| Compound | Symmetry | System | Method | Adsorption energy of S by HSE06+D4 [eV] |
|---|---|---|---|---|
| Mo1 Sn1 Ta2 | P4/nmm, tetragonal | (001) surface | an ML model of the study of adsorption in HSE06+D4 (starting from r2SCAN's structures) | -0.16 |